Estimates from a network trained on simulations for materials that may not exist (not simulated directly)

With ML-DFT-HSE06, we obtain for Sr2SmN2Cl in P-3m1 (remark: 4f levels left out) an estimated band gap of 2.05 eV.
With ML-DFT-HSE06, we obtain for Be9Co6CuNi9 in P4 an estimated band gap of 0.00 eV.
With ML-DFT-HSE06, we obtain for Tl2Ca2Pb2Mg3As4Se16 in I-42d an estimated band gap of 2.17 eV.
With ML-DFT-HSE06, we obtain for Ag2AlF5 in Immm an estimated band gap of 3.54 eV.
With an ML model of an optimally tuned hybrid with spin-orbit coupling, we obtain for MoSi2P4 in R3m an estimated band gap of 1.03 eV.
With ML-DFT-HSE06, we obtain for Li4P4O8N4H4·4H2O in P-1 an estimated band gap of 7.21 eV.
Calculations on Mg8Hg3MoSbTe11 in P1 with ML-DFT-HSE06 yield an estimated band gap of 0.93 eV.
With ML-DFT-HSE06, we obtain for Rb2TcIBr5 in I4mm an estimated band gap of 2.29 eV.
With ML-DFT-HSE06, we obtain for Rb2KPoOF5 in I4mm an estimated band gap of 4.76 eV.
With ML-DFT-HSE06, we obtain for SrSc2Hf4S12 in C2/m an estimated band gap of 2.37 eV.
Calculations on GdBi5Ti3MoO18 in P1 with ML-DFT-HSE06 yield an estimated band gap of 3.29 eV.
With ML-GW (G0W0@r²SCAN), we obtain for Al2SiO5 in P-1 an estimated band gap of 9.52 eV.
With ML-DD-r²SCANH with spin-orbit coupling, we obtain for LaSbO3 in P-3 an estimated band gap of 4.85 eV.
Calculations on Cu3Sn3Te4Se2 in P21/m with ML-DFT-HSE06 yield an estimated band gap of 0.00 eV.
With ML-DFT-HSE06, we obtain for NaVTe2F2 in P21 an estimated band gap of 0.14 eV.
Calculations on NiGe2O5 in P1 with ML-DFT-HSE06 yield an estimated band gap of 3.60 eV.
With ML-DFT-HSE06, we obtain for Ba4Ru2PbO11 in P1 an estimated band gap of 2.06 eV.
With ML-DFT-HSE06, we obtain for melilite-type Gd2Be2GeO7 an estimated band gap of 6.27 eV.
With ML-DFT-HSE06, we obtain for Sm2C2Te in C2/c (remark: 4f levels left out) an estimated band gap of 0.00 eV.
With ML-DFT-HSE06, we obtain for CaPuMgPbO8 in P63/mmc an estimated band gap of 2.14 eV.
Calculations on Zn6Ga3Si4Ge3As17 in C2/c with ML-G0W0 with spin-orbit coupling yield an estimated band gap of 1.06 eV.
Calculations on Cs3WF8 in Cmc21 with ML-DFT-HSE06 yield an estimated band gap of 2.37 eV.
With ML-DFT-HSE06, we obtain for Gd4Se3S4 in C2/m an estimated band gap of 2.69 eV.
With an ML model of an optimally tuned hybrid with spin-orbit coupling, we obtain for K2NaTlPb2S5 in Cmc21 an estimated band gap of 1.64 eV.